Machine-learning estimates, not calculations

Compound & Case & Functional & Result \\
\hline
SiC & C-site Au with an adjacent C vacancy [+1], 4H & ML-estimated r2SCAN & energy barrier for diffusion (excluding formation) 4.09 eV \\
monoclinic HfO2 & Ta substituting for Hf and Se at a site normally held by O on neighbouring sites & ML-estimated HSE06 & binding energy associated with Se_O(+2) + Ta_Hf(+1) → Se_O–Ta_Hf(+3) -0.33 eV \\